A fitted model's guesses for possibly hypothetical materials (not calculations):

With ML-r²SCAN+rVV10, we obtain for amorphous 41.8Ta2O5-41.1HfO2-17ZrO2 (mol%) (remark: a learned potential made the glass) a tensile modulus of 110 GPa. With ML-r²SCAN+rVV10, we obtain for amorphous La53Zr25Al16Ti6 oxide (remark: a learned potential made the glass) a tensile modulus of 98 GPa. With ML-r²SCAN+rVV10, we obtain for a-Si53N32C15 (ρ = 2.334 g/cm³) (remark: a learned potential made the glass) a tensile modulus of 155 GPa. With ML-DFT-r2SCAN, we obtain for Co72B15P13 metallic glass (remark: a learned potential made the glass; the modulus is about 15% above a fully relaxed glass's) a tensile modulus of 175 GPa. With ML-r²SCAN+rVV10, we obtain for amorphous Ta65Si20Bi15 oxide (remark: a learned potential made the glass) a tensile modulus of 78 GPa. With ML-r²SCAN+rVV10, we obtain for a-Si0.56Mg0.44O1.233N0.218 (remark: a learned potential made the glass) a tensile modulus of 112 GPa. Calculations on amorphous In46Zn39Se15 oxide with ML-r²SCAN+rVV10 (remark: a learned potential made the glass) yield a tensile modulus of 93 GPa. With ML-r²SCAN+rVV10, we obtain for a-Sb29Li2Se69 (remark: a learned potential made the glass) a tensile modulus of 19.3 GPa. Calculations on Si0.96Ti0.04OxNy glass (N/(N+O) = 0.83) with ML-r²SCAN+rVV10 (remark: a learned potential made the glass) yield a tensile modulus of 226 GPa. Calculations on amorphous 81.7SiO2-8.9Al2O3-9.5P2O5 (mol%) with ML-r²SCAN+rVV10 (remark: a learned potential made the glass) yield a tensile modulus of 66 GPa. Calculations on amorphous C44La33H23 at 1.727 g/cm³ with ML-r²SCAN+rVV10 (remark: a learned potential made the glass) yield a tensile modulus of 52.2 GPa. Calculations on a-Mg26Lu25N26Si23 (ρ = 2.620 g/cm³) with ML-r²SCAN+rVV10 (remark: a learned potential made the glass) yield a tensile modulus of 122 GPa.